ML estimates:

With ML-r2SCAN, we obtain for RbWFe$_{11}$ (Imm2) a charge-current spin polarization P$_{j}$ of 47 %.
Calculations on Ca$_{2}$SiMo$_{2}$ (C2/m) with ML-r2SCAN yield a Poisson's ratio of 0.268.
Calculations on HgHoNi2Si (Cmcm) with ML-r2SCAN yield an ε$_{2}$ at 1.5 eV excluding the intraband (Drude) term of 19.8.
With ML-r2SCAN, we obtain for TiMn$_{7}$ (Fmmm) a bare Drude plasma energy of 2.81 eV.